Neural-network predictions.

When CsMnF3 (Cmmm) is calculated with ML-r²SCAN+U, the density-of-states mass md* for holes is 23.6 m_e. When Cu3TeS2 (Imm2) is calculated with ML-r2SCAN, the longitudinal speed of sound is 4.22 km s⁻¹. When Ti2Ni6Zn (P3m1) is calculated with ML-r2SCAN, the cohesive energy per atom is 4.68 eV per atom. We ran ML-r2SCAN on Hf2Zn2ReP5Rh6 (P-31m) and found that its absorptive part ε2 of the interband dielectric function averaged from 800 to 2500 nm is 27.2. When La6PrGa11NiAg3 (Pm) is calculated with ML-r2SCAN, the vt is 2.25 km s⁻¹. When Ba6Nb2Cu3B4 (Pm) is calculated with ML-r2SCAN, the worst-axis ρ0λ is 111 ×10⁻¹⁶ Ω m². We ran ML-r2SCAN on Cd2(SO4)3 (R-3) and found that its electron density-of-states effective mass is 1.01 m_e. We ran ML-r²SCAN+rVV10 shifted to the HSE06 gap on Al2Po5 (C2/m) and found that its estimated absorption onset relative to the band gap is 0.304 eV. We ran ML-r²SCAN+rVV10 shifted to the HSE06 gap on RbYMgBr6 (P-31c) and found that its n∞ is 1.73. We ran ML-r²SCAN+U on SrCrP2O7 (P21/c) and found that its largest gap in the vibrational density of states (VDOS) is 185 cm^-1. When RbHfUNi2SO11 (P21/c) is calculated with ML-r²SCAN+U, the TCW is -2 K. When Ti5Mn9NbO29 (P2/m) is calculated with ML-r²SCAN+U, the vibrational Helmholtz energy A_vib at 600 K is -20 meV per atom. We ran ML-r2SCAN on the point defect V_B[0] in RaBAsO5 (P3121) (boron-rich environment) and found that its change in total magnetic moment is 0.97 μ_B. We ran ML-r²SCAN+U on CeAm4NiO8 (Cmcm) and found that its volumetric mass density is 10.2 g/cm³. We ran ML-r²SCAN+rVV10 shifted to the HSE06 gap on C14H14F2N2NiO10S2 (P-1) and found that its photon energy at which the direct absorption coefficient reaches 1 μm⁻¹ is 4.48 eV. We ran ML-r²SCAN+rVV10 on IrN6Cl3 (R-3c) (at 300 K) and found that its c-axis phonon thermal conductivity kph is 1.60 W/mK.